* orthorhombic RbDyHgTe3 (Cmcm): ML-r2SCAN+rVV10 and r2SCAN hole Fröhlich coupling constant 1.46
* Na2PbI2Cl2 (I-4): ML-r2SCAN+rVV10 spacing of the two lowest CBs 0.52 eV
* trigonal Bi2S (P-3m1): ML-r2SCAN+rVV10 Poisson's ratio ν 0.291
* cubic V2NbRe (Fm-3m): ML-r2SCAN cohesive energy per atom 6.09 eV atom⁻¹
* trigonal Hf3Zr2TiAl4Ru4 (P-3m1): ML-r2SCAN interband imaginary permittivity ε″ at 5 eV 10.9
* triclinic MoO(SeO4) (P-1): ML-HSE06 net magnetic moment μ 0.000 Bohr magnetons per atom
* tetragonal Ca2Au3ZnAl4 (P-4m2): ML-r2SCAN α_s (opaque sample) 29.7 %
* trigonal Sr4Ca6In12Ga5Ag8Pt15 (P3m1): ML-r2SCAN lowest-energy plasmon 11.4 eV